Estimated by a model fitted to DFT

Task: estimate the ML-r2SCAN+rVV10 result for I4/mcm Zr2Si(211) on P63/mmc Sm(0001).
Answer: work per unit area to separate the interface into two free surfaces 2.55 J m-2

Task: estimate the ML-r2SCAN+rVV10 result for I-42d AgGaSe2(101) on F-43m InAs(110).
Answer: work per unit area to separate the interface into two free surfaces 0.6 J m-2

Task: estimate the ML-r2SCAN+rVV10 result for P63/mmc NiSb(10-11) on F-43m SiC(100) (remark: this method failed a lab check: work of separation).
Answer: work per unit area to separate the interface into two free surfaces 3.66 J m-2

Task: estimate the ML-r2SCAN+rVV10 result for rhombohedral Pt₂Te₃(0001) grown on fcc Cu(110).
Answer: work per unit area to separate the interface into two free surfaces 1.4 J m-2